compound	space group	method	longitudinal speed of sound [km s⁻¹]
La3RhTe2	Immm	ML-r2SCAN+rVV10	3.68
Mg2Fe3Au	R-3m	ML-r²SCAN	4.95
Sb3 Sn3 Y10	#189	ML-r²SCAN	4.62
O6 Sr1 Te1 W1	#149	ML-r²SCAN	4.42
O3 Te1 Zr1	#11	ML-r²SCAN	4.83
Pd16 Rh7 Y6	#225	ML-r²SCAN	4.83
Ag2Te2Se	C2/m	ML-r2SCAN+rVV10	2.94
SiAl5	I4/mcm	ML-r²SCAN	6.60
Ba2 Se2 Te2 Zn3	#139	ML-r2SCAN+rVV10	3.62
Bi3 S3 Y10	#189	ML-r²SCAN	4.43
Ga1 Mn2 Zr1	#225	ML-r²SCAN	4.59
Bi3 O7 Pd1	#20	ML-r2SCAN+U	4.73
PrHoSe3	R3m	ML-r2SCAN+rVV10	3.81
C6 Ca1 Cu2 Hf1 Ta9	#12	ML-r²SCAN	5.11
Al4 Au2 Bi1 Y1	#38	ML-r²SCAN	4.30
C7H7BO3	Cc	ML-r2SCAN+rVV10	4.29